Estimates for ideal, clean interfaces

film of SrCaSi(100) on AlN(10-10) / estimated r2SCAN+rVV10 / interfacial work of separation 1.61 J m⁻²
film of Ti<sub>3</sub>AlC(111) on Ni<sub>3</sub>Sn<sub>4</sub>(001) / estimated r2SCAN+rVV10 / interfacial work of separation 3.16 J m⁻²
film of MgPd(100) on MoB<sub>2</sub>(10-14) / estimated r2SCAN+rVV10 / interfacial work of separation 3.11 J m⁻²
film of MgWO<sub>4</sub>(110) on ZnTe(110) / estimated r2SCAN+rVV10 / interfacial work of separation 0.23 J m⁻²
film of TiN(100) on PtSn<sub>2</sub>(110) / estimated r2SCAN+rVV10 / interfacial work of separation 1.03 J m⁻²
film of LaPt<sub>2</sub>(110) on NdPt<sub>2</sub>(110) / estimated r2SCAN+rVV10 / interfacial work of separation 3.57 J m⁻²
film of Pb<sub>2</sub>ZrTiO<sub>6</sub>(100) [perovskite (110)] on AlInN<sub>2</sub>(100) [wurtzite (11-20)] / estimated r2SCAN+rVV10 / interfacial work of separation 2.38 J m⁻²
film of HgPo(100) on bcc W(100) / estimated r2SCAN+rVV10 / interfacial work of separation 3.18 J m⁻²